A fitted model's guesses for real and hypothetical materials.

ML-r2SCAN gives BaZn$_2$V$_2$O$_8$ (barium zinc vanadium oxide) (space group No. 148) a predicted bandgap of 3.55 eV. ML-HSE06 predicts that a vacancy on the oxygen sublattice (VO) in Ba$_8$Al$_{10}$O$_{41}$As$_{12}$ (space group No. 2) (remark: further charges may be stable) has an acceptor ionization energy (0/-) of 4.34 eV. ML-HSE06+SOC predicts that In0.9375Al0.0625As0.9375Sb0.0625/In0.8125Ga0.1875As0.75Sb0.25 on GaSb(110) (remark: this method failed a lab check) has a conduction band offset of In$_{0.8125}$Ga$_{0.1875}$As$_{0.75}$Sb$_{0.25}$ with respect to In$_{0.9375}$Al$_{0.0625}$As$_{0.9375}$Sb$_{0.0625}$ of 0.03 eV. ML-r2SCAN predicts that PrUTe6 (space group Amm2) has a plasma energy ħω_p of 4.85 eV. ML-r2SCAN gives Ga3Ta on amorphous ZrO2 (remark: a learned potential made the glass) an unrelaxed work of separation of 0.91 J/m2. ML-r2SCAN+rVV10 with HSE06 band edges predicts that Zn$_2$PN$_3$(100)/Sr$_3$P$_2$O$_8$(01$\bar{1}$2), coincidence cell 2 has a valence band offset of Zn$_2$PN$_3$ with respect to Sr$_3$P$_2$O$_8$ of 2.21 eV. ML-r2SCAN predicts that Ag$_2$ZnIn$_2$S$_5$ (silver zinc indium sulfide) (space group No. 8) has a hole effective mass of 0.78 m₀. ML-r2SCAN gives intermetallic MoAl$_5$ (space group No. 182) a room-temperature resistivity of 11.1 μΩ·cm. ML-r2SCAN+rVV10 predicts that ordered ZnSe$_{0.5}$S$_{0.5}$(110) surface (space group No. 81) (from the bulk band edges) has an ionization potential (IP) of 6.09 eV. ML-r2SCAN gives Na$_4$Zn$_3$S$_5$ (sodium zinc sulfide) (space group No. 62) a static k value of 10.6. ML-r2SCAN+rVV10 gives SrMg$_2$Sb$_2$(10$\bar{1}$1) on top of trigonal La$_2$O$_3$(0001) (remark: this method failed a lab check) an ideal work of separation (W$_{sep}$) of 0.79 J/m2. ML-r2SCAN predicts that Fe-B-Ti-Y glass (32 at.% B, 16 at.% Ti and 14 at.% Y, balance Fe) (remark: a learned potential made the glass) has a formation energy relative to the pure elements of -0.12 eV per atom. an ML model of the study of adsorption in HSE06 (starting from r2SCAN+rVV10's structures) gives the (110) surface of Ag2BeSnS4 (space group I-4) a HSE06 ΔE$_{ads}$(O) of 1.45 eV. ML-r2SCAN+rVV10 gives InAlNbSe5 (space group I-4m2) (remark: without LO-TO splitting) a maximum zone-center phonon frequency (no LO-TO splitting) of 383 cm⁻¹. ML-r2SCAN with HSE06's shift gives amorphous tantalum lead hafnium germanium oxide (Ta$_{0.53}$Pb$_{0.24}$Hf$_{0.12}$Ge$_{0.11}$O$_{2.025}$) (remark: a learned potential made the glass; this method failed a lab check) a predicted Tauc-plot optical bandgap of 4.39 eV. ML-HSE06 gives amorphous Ge-As-S (36 at.% As and 25 at.% S, balance Ge) (remark: a learned potential made the glass) a predicted band gap (tail states excluded) of 1.67 eV. ML-r2SCAN gives amorphous Ta83N17 at 1.958 g/cm³ (remark: a learned potential made the glass) a static k value of 17.9. ML-r2SCAN+rVV10 gives the ZrN(110)/Co(0001) interface (remark: this method failed a lab check) a separation work of 3.41 J/m2. ML-r2SCAN+D3 predicts that amorphous S-As-Ge (31 at.% As and 26 at.% Ge, balance S) (remark: a learned potential made the glass) has an energy of formation (E$_{form}$) of -0.10 eV per atom. ML-r2SCAN with HSE06's shift predicts that amorphous Te-Se-Ta (31 at.% Se and 27 at.% Ta, balance Te) (remark: a learned potential made the glass; this method failed a lab check) has a predicted Tauc-plot optical bandgap of 1.33 eV. ML-r2SCAN+rVV10 predicts that Fm-3m PbSe(110) on R-3m RbDyS2(10-14) (remark: this method failed a lab check) has an ideal work of separation (W$_{sep}$) of 0.51 J/m2. ML-r2SCAN+rVV10 gives AuBiPb$_3$SeS$_4$ (space group No. 8) a formation enthalpy of -0.49 eV per atom. ML-r2SCAN with HSE06 band edges gives Nb on Hf's site in HfZr3O8 (space group P1) (remark: further charges may be stable) an acceptor ionization energy (0/-) of 4.20 eV. ML-r2SCAN predicts that Ca$_4$Zr$_3$O$_{10}$ (calcium zirconium oxide) (space group No. 61) has an average LTC at 300 K excluding isotope scattering, from r2SCAN Boltzmann transport calculations of 2.75 W/m-K. ML-r2SCAN with HSE06 band edges predicts that silicon-site aluminum (AlSi) in CdCuAgSiSe$_4$ (space group No. 82) (remark: further charges may be stable) has an acceptor ionization energy (0/-) of 0.07 eV. ML-HSE06+SOC gives an Al$_x$Ga$_{1-x}$N (x = 0.25)/ZnO heterostructure, strained to GaN (0001) (remark: this method failed a lab check) a valence band offset of Al$_{0.25}$Ga$_{0.75}$N with respect to ZnO of -0.27 eV. ML-r2SCAN predicts that the Mg$_2$Er/O-terminated diamond(111) contact has an interface energy E$_{int}$ of -6.24 J/m2. ML-r2SCAN+U on a learned potential's paths gives $\mathrm{V_{Ba}}$ migration in barium cobaltite (space group No. 194) (ion charge: 2, path: the easiest) an E$_m$ of 2.74 eV. ML-r2SCAN with HSE06 band edges gives VSn2 on ZnO(0001) (remark: this method failed a lab check) an n-type Schottky barrier height of -0.57 eV. ML-HSE06 predicts that Mg$_4$Ga$_5$Al$_3$O$_{16}$ (magnesium gallium aluminum oxide) (space group No. 160) has a predicted bandgap of 5.04 eV. ML-r2SCAN gives intermetallic CaZnIn$_4$ (space group No. 63) a formation enthalpy of -0.26 eV per atom. ML-r2SCAN predicts that intermetallic Mg$_2$TaIr$_3$ (space group No. 65) has a formation enthalpy of -0.67 eV per atom.